Estimated by a model fitted to DFT

Task: estimate the ML-HSE06 result for Ge at a site normally held by C as a nearest neighbour of interstitial N in diamond.
Answer: stabilization energy of the pair in Ge_C(0) + N_i(0) → Ge_C–N_i(0) 0.1 eV

Task: estimate the estimated HSE06 result for a complex of N replacing an O atom and P on the Ge site in rutile GeO2.
Answer: binding energy of the neutral pair 2.41 eV

Q: What does ML-HSE06 give for the H_i defect and one K atom in an interstitial position on neighbouring sites in Hf0.5Zr0.5O2 in hafnia's polar orthorhombic form, with Hf and Zr in alternate (001) planes?
A: The energy released by the reaction H_i(+1) + K_i(+1) → H_i–K_i(+2) is -0.07 eV.

Task: estimate the surrogate HSE06 result for the Al vacancy immediately neighbouring one Na atom in place of a host Al atom in wurtzite AlN (remark: shallow levels aren't counted).
Answer: transition level above valence band (-4/-5) 3.68 eV

Q: What does ML-HSE06 give for substitutional Sr on the Ga site as a nearest neighbour of the Zn-on-Ga substitution in zinc-blende GaP?
A: The equilibrium binding energy at the conduction band's bottom is -0.28 eV.

Task: estimate the ML-HSE06 result for a single Sb atom replacing In in the first coordination shell of a single Zn atom replacing In in bixbyite In2O3 [Ia-3].
Answer: E_B (neutral) 2.71 eV

Task: estimate the ML-estimated HSE06 result for interstitial Cu immediately neighbouring Si occupying one C site in 4H-SiC (remark: shallow levels aren't counted).
Answer: +2/+1 thermodynamic level (from VBM) 0.05 eV

Task: estimate the ML-HSE06 result for Sr on Al's site next to Ti on Al's site in α-Al2O3 (remark: shallow levels aren't counted).
Answer: ε(0/-1) − E_V 4.7 eV

Task: estimate the ML-estimated HSE06 result for a complex of calcium at an yttrium site and lutetium on the yttrium site in bixbyite Y2O3.
Answer: binding energy (positive if they attract) (Ca_Y(+1) + Lu_Y(0) → Ca_Y–Lu_Y(+1)) 0.33 eV

Q: What does estimated HSE06 give for the Ca_Hf substitutional defect in the first coordination shell of Mo occupying one Hf site in monoclinic HfO2 [P21/c] (remark: shallow levels aren't counted)?
A: The -1/-2 thermodynamic level (from VBM) is 3.75 eV.

Task: estimate the ML-predicted HSE06 result for Hf occupying one Ca site paired with a single N atom replacing F at nearest-neighbour distance in CaF2 [Fm-3m] (remark: shallow levels aren't counted).
Answer: +3/+2 charge-state transition energy above the VBM 1.88 eV

Q: What does ML-HSE06 give for the 1NN complex of interstitial In with substitutional Mg on the In site in zinc-blende InP [F-43m]?
A: The neutral binding energy is 2.02 eV.

Q: What does ML-estimated HSE06 give for the Cl_S-Fe_Zn complex in zinc-blende ZnS [F-43m]?
A: The equilibrium binding energy at the conduction band's bottom is 0.86 eV.

Task: estimate the ML-estimated HSE06 result for a complex of a V_Hf vacancy and a V_Hf vacancy in hafnon (HfSiO4).
Answer: energy lowering upon pairing, v_Hf(-2) + v_Hf(-2) → v_Hf–v_Hf(-4) 0.5 eV

Q: What does ML-HSE06 give for the Sr-on-Si substitution next to an extra Li atom between lattice sites in α-quartz SiO2 (remark: shallow levels aren't counted)?
A: The position of the +1/0 level above the VBM is 1.55 eV.

Task: estimate the ML-HSE06 result for titanium at a gallium site beside a gallium atom occupying an oxygen site in β-Ga2O3.
Answer: binding energy with the Fermi level at the conduction band's bottom 0.39 eV